# Learned estimates of DFT results for real and hypothetical materials

ML-r²SCAN run on LiBaLaMoO6 (R3) finished: static k value = 32
ML-r²SCAN and HSE06 run on MnS (P6₃/mmc, hexagonal) finished: static k value = 19